ML-HSE06 with spin-orbit coupling where it matters, over all directions predicts that orthorhombic BaNaTa3ZnSO9 (Pmmn, No. 59) (carriers: electrons) has an electron effective mass of 0.57 m0.

ML-r²SCAN+U gives monoclinic DyMoO4 (C2/c, No. 15) an electron effective mass of 1.84 m0.

ML-r²SCAN+rVV10 gives monoclinic BaTiI6 (Cc, No. 9) an electron effective mass of 2.9 m0.

ML-r²SCAN+rVV10 gives tetragonal CHKN4O (P4/mmm, No. 123) an electron effective mass of 3.0 m0.